Estimated by a model fitted to DFT

The H_i-Mn_i complex in α-Al2O3 was studied in surrogate HSE06, where its binding energy (positive if they attract) (H_i(+1) + Mn_i(0) → H_i–Mn_i(+1)) equals 1.19 eV. Within ML-HSE06, substitutional Be on the In site as a nearest neighbour of the K_In substitutional defect in CuAu-type InGaAs2 (an ordered alloy) is found to have a pair binding energy for a Fermi level at mid-gap of 0.33 eV.